# ML estimates for real and hypothetical materials (not first-principles results)

According to ML-r2SCAN+rVV10, a dilute Pd solute in As (space group Cmce) has a solution enthalpy referenced to the pure solute element of 0.06 eV.